Surrogate-model predictions

According to ML-HSE06, interstitial Cr paired with interstitial Cu in 4H-CSi (remark: shallow levels aren't counted) has a (0/-1) thermodynamic transition level above the valence band edge of 2.92 eV.

At the ML-HSE06 level, B replacing Hf paired with Li replacing Hf in monoclinic HfO$_2$ shows a binding energy (positive if bound) for B$_{\mathrm{Hf}}$′ + Li$_{\mathrm{Hf}}$′ → (B$_{\mathrm{Hf}}$-Li$_{\mathrm{Hf}}$)′′ of 1.06 eV.

According to ML-estimated HSE06, Hf on Ga's site next to a vacancy of Ga in wurtzite GaN (space group P63mc) has a binding energy (positive if bound) for neutral defects of 2.82 eV.

At the ML-predicted HSE06 level, Sc replacing Al paired with interstitial Li in theta-Al$_2$O$_3$ shows a binding energy (positive if bound) for Sc$_{\mathrm{Al}}^{×}$ + Li$_{\mathrm{i}}^{•}$ → (Sc$_{\mathrm{Al}}$-Li$_{\mathrm{i}}$)$^{•}$ of 0.08 eV.

At the estimated r2SCAN level, interstitial Mn (Mn$_{\mathrm{i}}$) diffusion in monoclinic O$_2$Zr (space group P2$_1$/c, no. 14) (q = +4) shows a migration barrier of 2.44 eV.

According to surrogate HSE06, interstitial C paired with interstitial Fe in diamond cubic Si has a binding energy (positive if bound) for C$_{\mathrm{i}}^{×}$ + Fe$_{\mathrm{i}}^{•}$ → (C$_{\mathrm{i}}$-Fe$_{\mathrm{i}}$)$^{•}$ of 1.09 eV.

At the ML-predicted HSE06 level, P replacing Al paired with Sc replacing Al in 2H-AlN shows a binding energy (positive if bound) for neutral defects of 0.49 eV.